Read every value below as a machine-learned estimate of what the stated method would give, not as a calculation or measurement. Some random noise has been added.

For Ir(001) deposited over a sheet density of 2.2e14 N atoms per cm² on YVO$_4$(100) (zircon structure) (remark: not checked against measurements), ML-predicted r²SCAN gives the relaxed separation energy per unit area as 0.7 J m-2.
For the relaxed work of separation (cost per unit area of detaching the film, with the impurity on the more favourable face) for the Ni(111)/ZrSiO$_4$(101) (zircon structure) junction incorporating S at 0.18 monolayer coverage (remark: this method failed a lab check: a work of adhesion's change between two substrates), the ML-predicted r²SCAN+rVV10 value is 0.6 J m-2.
With the ML-predicted r²SCAN+rVV10 functional, the work of separation (relaxed, with the impurity staying on whichever surface gives the lower energy) for the Pb(001)/RhSi(110) (FeSi structure) interface after the addition of 11.3 Mg atoms per square nanometre (remark: this method has passed no lab check, and failed one on pairs that react) works out to 1.2 J m-2.
The entry for Nb(110)/NbO(110) (niobium monoxide structure) with C impurities at 3.0e14 cm⁻² between film and substrate (remark: this method has passed no lab check, and failed one on pairs that react) records the ML-predicted r²SCAN+rVV10 work of separation as 3.7 J m-2.
Our ML-predicted r²SCAN estimate of the relaxed adhesion energy (work per area to split the interface, minimized over which surface keeps the impurity) for Re(0001) deposited over 9.5 atoms/nm² of Mn on TaN-terminated TaN(11$\bar{2}$1) (ε-TaN structure) (remark: not checked against measurements) is about 4.45 J m-2.
Using ML-predicted r²SCAN, we find that the work of separation for a layer of Rh(111) on a substrate of LiNbO$_3$(11$\bar{2}$0) (lithium niobate structure) with Cl at an areal density of 12.2 nm^-2 sandwiched between them (remark: not checked against measurements) is 0.13 J m-2.
The ML-predicted r²SCAN+rVV10 number for the work of separation (relaxed separated slabs minus the joined interface, per unit area, with the impurity on its preferred side) of Ir(111) on ZnAl$_2$O$_4$(001) (spinel structure) with S at 9.2 atoms per nm² where the two meet (remark: this method failed a lab check: a work of adhesion's change between two substrates) is about 0.2 J m-2.
The work of separation that ML-predicted r²SCAN assigns to the AgMg(110)/LaScO$_3$(100) (orthorhombic perovskite structure) interface after the addition of Mn at a coverage of 0.83 ML (remark: not checked against measurements) is about 1.6 J m-2.
Note on TaSi$_2$(10$\bar{1}$1) (C40 structure) covered first with 10.8 atoms/nm² of Ti and then with Sn(100) (remark: this method has passed no lab check, and failed one on pairs that react): film-substrate work of separation (including relaxation, with the impurity remaining on the surface where it is more stable) with ML-predicted r²SCAN+rVV10 is 3.35 J m-2.
For In(101)/Mo-terminated Mo$_2$B(001) (CuAl2 structure) with O at a coverage of 0.20 ML between film and substrate (remark: this method has passed no lab check, and failed one on pairs that react), we find the ML-predicted r²SCAN+rVV10 relaxed separation energy per unit area to be about 2.2 J m-2.
